Estimates for ideal, clean interfaces

surrogate r2SCAN+rVV10 run on CoGa(111) covered by hexagonal NbN(10-10) finished: ideal work of separation (W_sep) = 2.96 J/m2